Tl2Mo4O13 (P63) was studied in ML-r2SCAN+U and HSE06, where its ε_inf equals 4.5.
Within ML-HSE06 hybrid DFT, Sr4VWO8 (P2/m) is found to have an ε_inf of 4.6.